Surrogate-model predictions for real and hypothetical materials:

| formula | symmetry | functional | remark | κ$_{min}$ [W/m·K] |
|---|---|---|---|---|
| As$_{3}$Nb$_{3}$NiRh$_{2}$ | C2 | ML-r²SCAN | probably metallic, and in good metals electrons carry most of the heat | 1.00 |
| SrHfBi2 | R-3m | ML-r²SCAN+rVV10 | probably metallic, and in good metals electrons carry most of the heat | 0.385 |
| BaNi$_{2}$Pd$_{4}$RhSn | Pmm2 | ML-r²SCAN | probably metallic, and in good metals electrons carry most of the heat | 0.702 |
| BaRuSn$_{3}$ | I4mm | ML-r²SCAN | probably metallic, and in good metals electrons carry most of the heat | 0.450 |
| Sr4MgAl12 | Im-3m | ML-r²SCAN | probably metallic, and in good metals electrons carry most of the heat | 0.90 |
| CCo$_{2}$Fe$_{4}$Ge$_{2}$ | Fmmm | ML-r²SCAN | probably metallic, and in good metals electrons carry most of the heat | 1.23 |
| HfS$_{2}$Se$_{2}$Zr | Cc | ML-r²SCAN+rVV10 | - | 0.486 |
| AlAs$_{2}$Tl | P-4m2 | ML-r²SCAN+rVV10 | - | 0.550 |
| Al$_{5}$CaCu$_{3}$Zn | Pc | ML-r²SCAN | probably metallic, and in good metals electrons carry most of the heat | 1.09 |
| MgNbSi2 | Fm-3m | ML-r²SCAN | probably metallic, and in good metals electrons carry most of the heat | 1.13 |
| Bi20Rh2W3Br10 | P21/c | ML-r²SCAN+rVV10 | - | 0.237 |
| Al$_{2}$As$_{3}$Se$_{5}$Te$_{5}$ | P-4 | ML-r²SCAN | - | 0.293 |
| Ag$_{3}$Ir$_{3}$Sr$_{3}$Y$_{4}$Zr$_{3}$ | P4/mmm | ML-r²SCAN | probably metallic, and in good metals electrons carry most of the heat | 0.443 |
| NbTcMo2S4O4 | Cmmm | ML-r²SCAN+U | - | 0.98 |
| Hg$_{5}$S$_{4}$Se | I-4m2 | ML-r²SCAN | - | 0.355 |
| AuBaYZn | P4mm | ML-r²SCAN | probably metallic, and in good metals electrons carry most of the heat | 0.404 |
| NbScW$_{2}$ | Immm | ML-r²SCAN | probably metallic, and in good metals electrons carry most of the heat | 0.814 |
| ZnRh2Sn | P63/mmc | ML-r²SCAN | probably metallic, and in good metals electrons carry most of the heat | 0.84 |
| Co$_{2}$Ir$_{3}$Pt$_{3}$Ta$_{3}$W | P-4m2 | ML-r²SCAN | probably metallic, and in good metals electrons carry most of the heat | 0.94 |
| C$_{3}$H$_{6}$IN$_{3}$O$_{4}$ | Cmc2$_{1}$ | ML-r²SCAN+rVV10 | - | 0.766 |
| B$_{3}$O$_{11}$P$_{2}$Tm | P-1 | ML-r²SCAN | - | 1.80 |
| KPt2Ge2 | C2/c | ML-r²SCAN | probably metallic, and in good metals electrons carry most of the heat | 0.493 |
| LaSc | Pm-3m | ML-r²SCAN | probably metallic, and in good metals electrons carry most of the heat | 0.454 |
| Li4Zr2Ti3Si6 | P4/mbm | ML-r²SCAN | probably metallic, and in good metals electrons carry most of the heat | 1.48 |
| HfPt$_{2}$Zn | Pmmn | ML-r²SCAN | probably metallic, and in good metals electrons carry most of the heat | 0.702 |
| In$_{3}$IrPd$_{3}$Pt$_{2}$ | P-62m | ML-r²SCAN | probably metallic, and in good metals electrons carry most of the heat | 0.649 |
| Ca3AlP3 | Pnma | ML-r²SCAN | - | 0.97 |
| Co$_{2}$FePd$_{3}$ | Cmmm | ML-r²SCAN | probably metallic, and in good metals electrons carry most of the heat | 1.03 |
| Ag$_{2}$GeY$_{2}$ | C2/c | ML-r²SCAN | probably metallic, and in good metals electrons carry most of the heat | 0.556 |
| Co$_{8}$Zn | R-3m | ML-r²SCAN | probably metallic, and in good metals electrons carry most of the heat | 1.34 |
| CaIrP$_{2}$Rh | P-3m1 | ML-r²SCAN | probably metallic, and in good metals electrons carry most of the heat | 0.90 |
| Ca$_{5}$S$_{6}$Y | C2/m | ML-r²SCAN+rVV10 | probably metallic, and in good metals electrons carry most of the heat | 1.01 |